ML-r2SCAN+rVV10 predicts that amorphous hafnium tantalum titanium oxide (Ta/(Hf+Ta+Ti) = 0.11, Ti/(Hf+Ta+Ti) = 0.08) (remark: a learned potential made the glass) has an E-modulus of 143 GPa.
ML-r2SCAN gives rhombohedral HfZr3Ge4 in R-3m, rhombohedral a rigidity modulus of 60 GPa.
ML-r2SCAN+rVV10 predicts that monoclinic TiZn4Mo4O18 in P21, monoclinic has an electron effective mass of 7 m_0.
ML-HSE06 gives LaNi2Sb2 in P-421m a predicted electronic band gap of 0.0 eV.
ML-PBEsol predicts that the (311) facet of monoclinic Mg13NbAl in C2/m, monoclinic has a work function Φ of 3.7 eV.
ML-HSE06 predicts that tetragonal Al3GeMoIr2O5 in P4/nmm, tetragonal has a predicted electronic band gap of 0.0 eV.
ML-r2SCAN predicts that the (20-25) facet of rhombohedral CaAl2P2Te in R3m, rhombohedral has a γ_surf of 0.6 J/m².
ML-r2SCAN predicts that crystalline W3Mo deposited on ZrO2 (remark: a learned potential made the glass; this method failed a lab check) has an effective metal work function of 4.0 eV.
ML-r2SCAN+U gives LiNi2FeF8 in Cmmm an electron effective mass of 30 m_0.
ML-r2SCAN+rVV10 predicts that a cubic NaBr(100)/monoclinic NdB3O6(10-1) junction (remark: this method failed a lab check) has a work of separation W_sep of 0.4 J/m².
ML-r2SCAN+rVV10 predicts that amorphous zinc tungsten gallium oxide (W/(Zn+W+Ga) = 0.18, Ga/(Zn+W+Ga) = 0.04) (remark: a learned potential made the glass) has an E-modulus of 73 GPa.
ML-r2SCAN gives cubic Ba2ZrTcO6 in Fm-3m, cubic a compression modulus of 173 GPa.
ML-r2SCAN+rVV10 gives monolayer Bi2Se3/Pd(100) an unrelaxed W_sep of 2.3 J/m².
ML-r2SCAN+rVV10 predicts that cubic Ca6Sn2O in Fm-3m, cubic has an electron effective mass of 0.19 m_0.
an ML model of a learned potential predicts that a-Ge–Te (13 at.% Ge and 87 at.% Te) has a volumetric mass density of 5.5 g cm⁻³.
ML-r2SCAN with HSE06's shift predicts that a-ZrPLaOx (Zr:P:La = 40:39:21) (remark: a learned potential made the glass; this method failed a lab check) has a predicted E_Tauc of 5.7 eV.
ML-r2SCAN gives tetragonal TiSc2Mn in P4/mmm, tetragonal a predicted electronic band gap of 0.0 eV.
ML-r2SCAN+U predicts that Ba6GaCr(CO3)6 in R-3 (at 300 K) has an isotopically pure lattice thermal conductivity of 2.0 W m⁻¹ K⁻¹.
ML-r2SCAN gives Co–Si–B metallic glass (87 at.% Co, 4 at.% Si and 9 at.% B) (remark: a learned potential made the glass) a volumetric mass density of 8.5 g cm⁻³.
ML-r2SCAN gives BaCaLa2Pt in P4/mmm a compression modulus of 29 GPa.
ML-HSE06 predicts that Cl_S in tetragonal CdBS2 in I-42d, tetragonal (remark: further charges may be stable) has a (+/0) level relative to the valence band maximum of 2.3 eV.
ML-HSE06 predicts that F on S's site in LiInS2 in Fd-3m (remark: further charges may be stable) has a (+/0) level relative to the valence band maximum of 2.5 eV.
ML-r2SCAN and r2SCAN+rVV10 gives KSbS2 in C2/c an electronic contribution to the dielectric constant of 5.3.
ML-r2SCAN gives monoclinic BeCr7Ga2As6 in C2/m, monoclinic a compression modulus of 75 GPa.
ML-r2SCAN+rVV10 with HSE06 band edges gives Cl_Se in cubic Zn4TeSe3 in P-43m, cubic (in the growth that favours it most) (remark: further charges may be stable) a defect formation energy at mid-gap of 0.4 eV.
ML-r2SCAN predicts that the (0001) surface of Ti3Zr5As8 in R-3m has a γ_surf of 1.3 J/m².
ML-r2SCAN with hybrid band edges gives the Be0.6Ti0.4O1.4–monolayer MoTe2 interface (remark: a learned potential made the glass; this method failed a lab check) a CBO (Be0.6Ti0.4O1.4 relative to MoTe2) of 0.8 eV.
an ML model of a learned potential gives a-Ge–As–Se–S (21 at.% Ge, 48 at.% As, 8 at.% Se and 23 at.% S) a volumetric mass density of 4.0 g cm⁻³.
ML-r2SCAN predicts that cubic Na3OI in Pm-3m, cubic has an electron effective mass of 0.3 m_0.
ML-r2SCAN+U predicts that rhombohedral SnFe4V2O12 in R3m, rhombohedral has a rigidity modulus of 51 GPa.
ML-r2SCAN with HSE06's shift predicts that a-Al–Te–Se (23 at.% Al, 50 at.% Te and 27 at.% Se) (remark: a learned potential made the glass; this method failed a lab check) has a predicted E_Tauc of 0.9 eV.
ML-r2SCAN predicts that FeCo6SnSb2Pd7 in P3m1 has a predicted electronic band gap of 0.0 eV.